Estimates for ideal, clean interfaces

compound	theory	remark	ideal work of separation [J m-2]
CuAu (101)/MgSiN2 (100) interface	ML-r2SCAN+rVV10	this method failed its lab check	1.62
cubic V3Sb (100) covered by MAX-phase V2GaC (0001)	ML-r2SCAN+rVV10	-	4.45
tetragonal K2HgO2 (001) covered by cubic Ir3Ge7 (100)	ML-r2SCAN+rVV10	this method failed a lab check: work of separation	0.63
Cmcm HfSi2(001) on P63/mmc Ti(10-10)	ML-r2SCAN+rVV10	-	4.1
I41/amd HfSiO4(110) on P-31m BaSb2O6(11-20)	ML-r2SCAN+rVV10	-	1.59
SiC (111)A [F-43m] covered by 413 MAX phase AlTi4N3 (0001)	ML-r2SCAN+rVV10	this method failed a lab check: work of separation	5.26
Ir (001)/rutile-type TiO2 (101) interface	ML-r2SCAN+rVV10	this method failed a lab check: a work of adhesion's change between two substrates	2.06
R3c ZnSnO3(11-20) on Pnma LaGaO3(001)	ML-r2SCAN+rVV10	-	2.94
Cu3Au-type HfIr3 (100) covered by hexagonal Ti (0001)	ML-r2SCAN+rVV10	-	6.87
trigonal Ta2C (0001) covered by hexagonal close-packed Os (10-11)	ML-r2SCAN+rVV10	-	6.96
hexagonal close-packed Os (0001) covered by cubic SrPd2 (100)	ML-r2SCAN+rVV10	-	3.02
orthorhombic AuSn4 (010) covered by tetragonal Nb4N5 (100)	ML-r2SCAN+rVV10	-	1.28
orthorhombic LaAsTe (101) covered by hexagonal NdGa2 (10-12)	ML-r2SCAN+rVV10	this method failed a lab check: work of separation	1.28
Cmcm VB(010) on Fm-3m GdSb(100)	ML-r2SCAN+rVV10	-	2.7
rutile-type IrO2 (101) covered by cubic Ca (100)	ML-r2SCAN+rVV10	-	3.75
orthorhombic Nb2B3 (010) covered by body-centered cubic V (110)	ML-r2SCAN+rVV10	-	4.52
P63/mmc Be(0001) on Immm V3B4(110)	ML-r2SCAN+rVV10	-	3.51
orthorhombic BiVO4 (010) covered by cubic ScB12 (100)	ML-r2SCAN+rVV10	this method failed a lab check: work of separation	1.8
hexagonal CuS (0001) covered by trigonal TiTe2 (0001)	ML-r2SCAN+rVV10	-	0.99
orthorhombic VB (001) covered by tetragonal CoSn2 (100)	ML-r2SCAN+rVV10	-	2.5
NaCl-type KI (110) covered by orthorhombic Al2TiO5 (010)	ML-r2SCAN+rVV10	-	0.32
Bi(0001) on MoC(10−11) (tungsten carbide structure)	ML-r2SCAN+rVV10	this method has passed no lab check, and failed one on pairs that react	1.35
tetragonal K2HgO2 (001) covered by cubic Cu3NbS4 (100)	ML-r2SCAN+rVV10	-	0.79
cubic spinel ZnAl2S4 (100) covered by cubic SrSe (100)	ML-r2SCAN+rVV10	-	0.35